The (211) surface plane of Ba3Si2 (P4/mbm, No. 127) was studied in ML-r2SCAN, where its work function φ equals 2.29 eV.
Within ML-r2SCAN, K2CdGeO4 (Cmcm) is found to have a shear elastic modulus of 21.7 GPa.
Within ML-r2SCAN, Cu3GePd (F-43m, No. 216) is found to have a bulk modulus K of 152 GPa.
The (001) surface plane of Sc2AuAl (P4/mmm, No. 123) was studied in ML-r2SCAN, where its surface energy per unit area equals 1.54 J/m^2.